Neural-network predictions for possibly hypothetical materials.

Rb2Te4O9 (P21/c); ML-r2SCAN shifted to the HSE06 gap; photon energy at which the direct absorption coefficient reaches 1 μm⁻¹ 4.31 eV
Ni2CoO2(LaO3) (Cc); ML-r2SCAN+U shifted to the HSE06 gap; photon energy at which the direct absorption coefficient reaches 1 μm⁻¹ 2.27 eV
BaAs (P-6m2, No. 187); ML-r2SCAN+rVV10 shifted to the HSE06 gap; photon energy at which the direct absorption coefficient reaches 1 μm⁻¹ 1.39 eV
C<sub>8</sub>H<sub>12</sub>ZnN<sub>10</sub>O<sub>2</sub> (Cc, No. 9); ML-r2SCAN+rVV10 shifted to the HSE06 gap; photon energy at which the direct absorption coefficient reaches 1 μm⁻¹ 5.96 eV